Approximate values: calculated results with some random noise added.

The value we adopt for the approximate r2SCAN+rVV10 with HSE06 band edges CBO (top layer relative to the bottom layer) of 1L-BiTeCl/1L-InSe is about -0.99 eV.
This section concerns 1L-PtSeTe/1L-MoxW1−xSe2 (x = 0.5), whose CBO (top layer relative to the bottom layer) in approximate r2SCAN+rVV10 with HSE06 band edges is about 0.3 eV.
The approximate r2SCAN+rVV10 with HSE06 band edges number for the CBO (top layer relative to the bottom layer) of LaOBr on LaOCl is -0.1 eV.
For a system consisting of 1L-BiOCl/1L-GaSe, the approximate r2SCAN+rVV10 with HSE06 band edges CBO (top layer relative to the bottom layer) is about -1.7 eV.
Method: approximate r2SCAN+rVV10 with HSE06 band edges; property: CBO (top layer relative to the bottom layer); structure: 1L-MoTe2/1L-Sb2Te3; value: about 0.89 eV.
Using approximate r2SCAN+rVV10 with HSE06 band edges, we find that the CBO (top layer relative to the bottom layer) for In2Se3-oct on PtO2 is -0.5 eV.
If you need the CBO (top layer relative to the bottom layer) for BN on MoS2, approximate r2SCAN+rVV10 with HSE06 band edges gives about 2.74 eV.
Result for 1L-MoxW1−xSe2 (x = 0.25)/1L-MoSeTe, approximate r2SCAN+rVV10 with HSE06 band edges level, CBO (top layer relative to the bottom layer): -0.33 eV.
